* Sr6Pd2Cu (P-31m): ML-r2SCAN+rVV10 elastic constant (C11) 39 GPa
* N18In12F4 (P2/m): ML-r2SCAN+rVV10 elastic constant (C11) 186 GPa
* La2Pt2Se (P4/mbm): ML-r2SCAN+rVV10 elastic constant (C11) 123 GPa
* GaZnPdSr (P2_1/m): ML-DFT-r2SCAN elastic constant (C11) 94 GPa
* PtBa2Sb2 (C2/m): ML-DFT-r2SCAN elastic constant (C11) 72 GPa
* Pt4Nb3Si4 (Immm): ML-DFT-r2SCAN elastic constant (C11) 315 GPa
* PtGa2La6Sr2 (C2/m): ML-DFT-r2SCAN elastic constant (C11) 47 GPa
* VLa3O4Se2F2 (Pnma): ML-DFT-r2SCAN elastic constant (C11) 146 GPa
* V4CoIr3 (I4/mmm): ML-DFT-r2SCAN elastic constant (C11) 379 GPa
* Zn2ThSi2 (I4/mmm): ML-DFT-r2SCAN elastic constant (C11) 155 GPa
* V3As4 (Immm): ML-DFT-r2SCAN elastic constant (C11) 193 GPa
* In7Th7Si2P14 (I4_1/amd): ML-DFT-r2SCAN elastic constant (C11) 143 GPa
* Zr4RhIr (I422): ML-DFT-r2SCAN elastic constant (C11) 188 GPa
* Mg2Cd2SSe3 (C2): ML-r2SCAN+rVV10 elastic constant (C11) 75 GPa
* C12H10Br4Hg2N4 (P-1): ML-r2SCAN+rVV10 elastic constant (C11) 23 GPa
* InLaSrS4 (P2_1): ML-DFT-r2SCAN elastic constant (C11) 80 GPa
* NiTiB2 (Pnma): ML-DFT-r2SCAN elastic constant (C11) 471 GPa
* Mg10Ta9Nb3GeW10 (P-6m2): ML-DFT-r2SCAN elastic constant (C11) 267 GPa
* AlRu3Ca2 (P6_3/mmc): ML-DFT-r2SCAN elastic constant (C11) 174 GPa
* V2GeB3Mo9P9 (P-6m2): ML-DFT-r2SCAN elastic constant (C11) 394 GPa
* Cu4O9V2 (Pnma): ML-DFT-r2SCAN elastic constant (C11) 140 GPa
* Al3IrLa3Si2 (P4mm): ML-DFT-r2SCAN elastic constant (C11) 123 GPa
* Sr2Cr2Te3Ir2Rh (R3m): ML-r2SCAN+rVV10 elastic constant (C11) 148 GPa
* Ti2ScHfN4 (P2/m): ML-DFT-r2SCAN elastic constant (C11) 504 GPa